Estimates, from a fitted model

# ML-estimated shear modulus [GPa]; ML-estimated thermal conductivity κ [W/(m K)]; ML-estimated atomic volume [Å³ per atom]; ML-estimated formation enthalpy [eV/at.]; ML-estimated Debye temperature [kelvin]
Cu2AlFe = 54 41.0 12.45 -0.13 370
Y0.99Ca0.01CrO3 = 110 4.51 10.89 -3.21 600
Mn2AgB2 = 90 14.2 10.57 -0.18 480
BaNi2As1.7P0.3 = 32 13.8 19.79 -0.74 250
Cu0.98Mn0.96As0.99P0.01 = 35 3.89 15.09 -0.20 270
Cs3OsIBr6 = 5.3 0.443 38.0 -1.28 100
Lu3TlSi (Pm-3m) = 54 1.66 23.9 -0.65 250
CaMgCd2Sn2 = 28 1.73 25.4 -0.36 240
K2.1Cs0.9PW3O13 = 29 1.25 15.32 -2.38 290
BaBi = 16 3.83 42.2 -1.05 140
NdLiO2 = 54 2.47 12.90 -3.11 420
Ti6InSiO4 = 90 3.84 12.47 -2.05 500
Co3S = 60 2.76 11.75 -0.20 380
O2AlZr0.45N0.55 = 100 6.6 10.64 -3.02 700
Eu0.9988Ba0.0012CO3 = 34 2.97 13.02 -2.53 360
Zn3TmO2 = 56 12.7 13.85 -1.80 330
Cs6Ca3FeF15 = 18 1.26 20.0 -3.37 250
MnCu2Ge = 32 23.5 13.02 -0.07 260
niobium trihydride = 51 30.3 7.06 -0.08 490
ClGa2Co2 = 43 8.6 15.41 -0.51 330
Ni3Br = 33 22.5 14.49 -0.20 270
Al6Si = 28 114 16.43 -0.02 410
Fe2CuB2 = 100 16.4 9.01 -0.19 570
Mn2CoGe2 (Cmmm) = 62 9.4 13.77 -0.19 370